Estimated by a model fitted to DFT

When the complex formed by a F interstitial and a F interstitial in beta-Ga2O3 is calculated with estimated HSE06 hybrid DFT (remark: shallow levels aren't counted), the transition level above valence band (0/-1) is 1.75 eV. We ran ML-estimated HSE06 hybrid DFT on the complex formed by a Ga-for-Zr substitution and a Cl interstitial in monoclinic ZrO2 (remark: shallow levels aren't counted) and found that its transition level above valence band (+2/+1) is 0.68 eV. When the complex formed by a Re-for-Mg substitution and a F interstitial in MgO is calculated with ML-HSE06 hybrid DFT (remark: shallow levels aren't counted), the transition level above valence band (+1/0) is 3.94 eV. When the complex formed by a Ga-for-O substitution and a Lu-for-Ge substitution in rutile GeO2 (P42/mnm, tetragonal) is calculated with ML-predicted HSE06 hybrid DFT (remark: shallow levels aren't counted), the transition level above valence band (-1/-2) is 3.45 eV. We ran ML-predicted HSE06 hybrid DFT on the complex formed by a Si-for-Al substitution and a vanadium interstitial in AlAs (remark: shallow levels aren't counted) and found that its transition level above valence band (+3/+2) is 0.27 eV. We ran ML-estimated HSE06 hybrid DFT on Ca on Si's site next to N on O's site in Si2N2O (Cmc21) (remark: shallow levels aren't counted) and found that its transition level above valence band (+1/0) is 1.33 eV. We ran ML-HSE06 hybrid DFT on the complex formed by a Si-for-Sn substitution and a Sn vacancy defect in rutile SnO2 (P42/mnm, tetragonal) (remark: shallow levels aren't counted) and found that its transition level above valence band (-3/-4) is 2.61 eV. When Sc on Hf's site next to interstitial Cr in monoclinic HfO2 (P21/c) is calculated with estimated HSE06 hybrid DFT (remark: shallow levels aren't counted), the transition level above valence band (+3/+2) is 1.38 eV. We ran ML-predicted HSE06 hybrid DFT on the complex formed by a Fe-for-Si substitution and a Fe interstitial in beta-Si3N4 (P63/m, hexagonal) (remark: shallow levels aren't counted) and found that its transition level above valence band (+1/0) is 1.27 eV. When the complex formed by a P-for-Be substitution and a F interstitial in wurtzite BeO is calculated with ML-HSE06 hybrid DFT (remark: shallow levels aren't counted), the transition level above valence band (-2/-4) is 8.72 eV. When the complex formed by a Na-for-Y substitution and a H interstitial in cubic Y2O3 is calculated with ML-HSE06 hybrid DFT (remark: shallow levels aren't counted), the transition level above valence band (+1/0) is 0.72 eV. When interstitial Fe next to interstitial K in 4H-SiC (P63mc) is calculated with estimated HSE06 hybrid DFT (remark: shallow levels aren't counted), the transition level above valence band (+2/+1) is 1.59 eV. We ran ML-HSE06 hybrid DFT on the complex formed by a Ga-for-O substitution and a Se-for-O substitution in zircon-type ZrSiO4 (remark: shallow levels aren't counted) and found that its transition level above valence band (+5/+3) is 1.63 eV. When the complex formed by a Ca-for-In substitution and a S-for-O substitution in cubic In2O3 is calculated with ML-predicted HSE06 hybrid DFT (remark: shallow levels aren't counted), the transition level above valence band (+1/-1) is 2.1 eV. We ran surrogate HSE06 hybrid DFT on the complex formed by a Mo-for-Al substitution and an O-for-N substitution in AlN (remark: shallow levels aren't counted) and found that its transition level above valence band (0/-1) is 4.75 eV. When C on O's site next to Li on Al's site in α-Al2O3 (R-3c) is calculated with ML-predicted HSE06 hybrid DFT (remark: shallow levels aren't counted), the transition level above valence band (+1/0) is 3.27 eV. We ran surrogate HSE06 hybrid DFT on As on Cu's site next to Lu on Cu's site in Cu2O (Pn-3m) (remark: shallow levels aren't counted) and found that its transition level above valence band (+1/0) is 1.56 eV. We ran ML-predicted HSE06 hybrid DFT on Cl on Sb's site next to Sc on Ga's site in zinc-blende GaSb (F-43m) (remark: shallow levels aren't counted) and found that its transition level above valence band (+2/+1) is 0.31 eV. When the complex formed by a substitutional O dopant and a substitutional Si dopant in Ge is calculated with ML-predicted HSE06 hybrid DFT (remark: shallow levels aren't counted), the transition level above valence band (+2/+1) is 0.05 eV. When the complex formed by a F-for-As substitution and a Fe interstitial in GaAs is calculated with ML-predicted HSE06 hybrid DFT (remark: shallow levels aren't counted), the transition level above valence band (0/-1) is 1.12 eV. When Al on Zr's site next to Fe on Hf's site in HfZrO4 (Pc) (an ordered alloy) is calculated with estimated HSE06 hybrid DFT (remark: shallow levels aren't counted), the transition level above valence band (-4/-5) is 5.48 eV. We ran ML-estimated HSE06 hybrid DFT on the complex formed by a Hf-for-B substitution and an O-for-N substitution in hexagonal BN (remark: shallow levels aren't counted) and found that its transition level above valence band (0/-1) is 5.28 eV. When the complex formed by a C-for-Si substitution and a Li interstitial in α-quartz SiO2 (P3221, trigonal) is calculated with ML-predicted HSE06 hybrid DFT (remark: shallow levels aren't counted), the transition level above valence band (+1/0) is 5.77 eV. We ran ML-estimated HSE06 hybrid DFT on the complex formed by a Be-for-W substitution and a Sr-for-W substitution in 2H-WS2 (remark: shallow levels aren't counted) and found that its transition level above valence band (-2/-3) is 1.3 eV.